ML estimates for possibly hypothetical materials (not calculations).

Calculations on a neutral carbon monovacancy (V_C) in CrBaC2 in R-3m (under carbon-rich conditions) with ML-r²SCAN yield an E_f of 1.02 eV.
Calculations on a neutral nitrogen monovacancy (V_N) in Zr2Hf2SrLi6N8 in R-3m (under nitrogen-rich conditions) with ML-r²SCAN yield an E_f of 3.90 eV.
Calculations on a neutral nitrogen monovacancy (v_N) in VTi2CrN4 in I-4m2 (under nitrogen-rich conditions) with ML-r²SCAN yield an E_f of 1.90 eV.
Calculations on a neutral antimony monovacancy (V_Sb) in Ba4Ti8Ga2Sb6Au in Pmc21 (under antimony-rich conditions) with ML-r²SCAN yield an E_f of 3.75 eV.
Calculations on a neutral oxygen monovacancy (V_O) in PbO in Fm-3m (under oxygen-rich conditions) with ML-r²SCAN yield an E_f of 3.29 eV.
With ML-r²SCAN, we obtain for a neutral nitrogen monovacancy (v_N) in V3Zr3Sc2N8 in Im-3m (under nitrogen-rich conditions) an E_f of 2.69 eV.
Calculations on a neutral sulfur monovacancy (V_S) in AlCsSeS in Cc (under sulfur-rich conditions) with ML-r²SCAN yield an E_f of 3.82 eV.
Calculations on a neutral phosphorus monovacancy (V_P) in CuMgP in Pnma (under phosphorus-rich conditions) with ML-r²SCAN yield an E_f of 2.87 eV.
Calculations on a neutral In vacancy in InAsO4 in I-4 (In-rich) with ML-r2SCAN+rVV10 yield an E_f of 9.35 eV.
With ML-r²SCAN, we obtain for a neutral La vacancy in La4NiTe in P21/m (La-rich) an E_f of 1.35 eV.
With ML-r²SCAN, we obtain for a neutral boron monovacancy (v_B) in V2B3 in Cmcm (under boron-rich conditions) an E_f of 1.43 eV.
Calculations on a neutral oxygen monovacancy (V_O) in NaBGeO4 in P4122 (under oxygen-rich conditions) with ML-r²SCAN yield an E_f of 4.42 eV.
Calculations on a neutral rhodium monovacancy (V_Rh) in PtRhLaP2 in P4/nmm (under rhodium-rich conditions) with ML-r²SCAN yield an E_f of 1.54 eV.
Calculations on a neutral titanium monovacancy (V_Ti) in TiSrO3 in P4mm (under titanium-rich conditions) with ML-r²SCAN yield an E_f of 14.38 eV.
Calculations on a neutral nitrogen monovacancy (V_N) in ReCs2N3 in Cc (under nitrogen-rich conditions) with ML-r²SCAN yield an E_f of 1.97 eV.
With ML-r²SCAN, we obtain for a neutral magnesium monovacancy (V_Mg) in Mg4Pt4Sr in P63/mmc (under magnesium-rich conditions) an E_f of 2.24 eV.
With ML-r²SCAN, we obtain for a neutral sulfur monovacancy (V_S) in Rh3S8 in P21/c (under sulfur-rich conditions) an E_f of 1.16 eV.
Calculations on a neutral copper monovacancy (V_Cu) in Zn9CuNi2 in P-1 (under copper-rich conditions) with ML-r²SCAN yield an E_f of 0.51 eV.
Calculations on a neutral oxygen monovacancy (V_O) in Lu2Sr2O5 in Cmcm (under oxygen-rich conditions) with ML-r²SCAN yield an E_f of 6.77 eV.
Calculations on a neutral lanthanum monovacancy (V_La) in Y7LaSe12 in C2/c (under lanthanum-rich conditions) with ML-r²SCAN yield an E_f of 8.53 eV.
With ML-r²SCAN, we obtain for a neutral silver monovacancy (V_Ag) in Cu2AgTeO6 in C2/c (under silver-rich conditions) an E_f of 1.87 eV.
Calculations on a neutral sulfur monovacancy (V_S) in Ce5Te5S2 in C2/m (under sulfur-rich conditions) with ML-r2SCAN+rVV10 yield an E_f of 4.84 eV.
With ML-r²SCAN, we obtain for a neutral Ni vacancy in Y9CrNi12As13 in C2/m (Ni-rich) an E_f of 0.08 eV.
With ML-r²SCAN, we obtain for a neutral nickel monovacancy (V_Ni) in NiTaAs2 in Pnma (under nickel-rich conditions) an E_f of 0.83 eV.
Calculations on a neutral phosphorus monovacancy (V_P) in BiPTe3 in R-3 (under phosphorus-rich conditions) with ML-r2SCAN+rVV10 yield an E_f of 0.78 eV.
With ML-r²SCAN, we obtain for a neutral Hf vacancy in Hf2Rh3Zn2 in Pn-3m (Hf-rich) an E_f of 2.55 eV.
With ML-r²SCAN, we obtain for a neutral Fe vacancy in Ti2Fe12Co2Si5Ge3 in P-3m1 (Fe-rich) an E_f of 0.00 eV.
With ML-r²SCAN, we obtain for a neutral Zn vacancy in Zr5Zn2Bi in I4/mcm (Zn-rich) an E_f of 2.25 eV.
With ML-r²SCAN, we obtain for a neutral rhodium monovacancy (V_Rh) in Rh2BeBa3O9 in C2/c (under rhodium-rich conditions) an E_f of 4.73 eV.
Calculations on a neutral Pd vacancy in Pd2CuBi in Fm-3m (Pd-rich) with ML-r²SCAN yield an E_f of 0.18 eV.
Calculations on a neutral palladium monovacancy (V_Pd) in PtPd2Ta in Pmmn (under palladium-rich conditions) with ML-r²SCAN yield an E_f of 1.81 eV.
Calculations on a neutral oxygen monovacancy (V_O) in Zr2PbO6 in C2/m (under oxygen-rich conditions) with ML-r2SCAN+U yield an E_f of 1.71 eV.